Machine-learning estimates, not calculations

Task: estimate the estimated HSE06 result for the V_Hf-V_Hf complex in polar orthorhombic HfO2.
Answer: binding energy with the Fermi level at mid-gap -1.44 eV

Q: What does surrogate HSE06 give for the C_i-Cu_i pair in diamond cubic Si in Fd-3m?
A: The pair binding energy for a Fermi level at the conduction band's bottom is 1.61 eV.

Q: What does estimated HSE06 give for a Hf_Al substitution next to substitutional yttrium on the aluminum sublattice in α-Al2O3?
A: The fixed-charge binding energy for Hf_Al(+1) + Y_Al(0) → Hf_Al–Y_Al(+1) is 0.19 eV.

Task: estimate the surrogate HSE06 result for a complex of Fe at an interstitial site and Ti occupying one Si site at nearest-neighbour separation in 4H-SiC.
Answer: pair binding energy (Ti_Si(-1) + Fe_i(0) → Ti_Si–Fe_i(-1)) 0.79 eV

Q: What does ML-predicted HSE06 give for the nearest-neighbour pair of a single Be atom replacing Ga and Sb on the Ga sublattice in zinc-blende GaAs in F-43m?
A: The binding energy (attraction positive) for Be_Ga(-1) + Sb_Ga(+2) → Be_Ga–Sb_Ga(+1) is 0.56 eV.

Task: estimate the ML-predicted HSE06 result for substitutional Al on the Ga sublattice next to a Zr_Ga substitution in wurtzite GaN in P63mc.
Answer: neutral-state association energy 0.01 eV